Approximate values from a learned model for real and hypothetical materials (not simulated directly):

Cu1 Hf3 O4 S16 Ti9 (#47) by ML-r²SCAN -> shear modulus 44.8 GPa
monoclinic Li3BN2, C on the N site, growth conditions giving the lowest defect formation energy by ML-r2SCAN with HSE06 band edges (remark: further charges may be stable) -> formation energy with Fermi level in mid gap 1.49 eV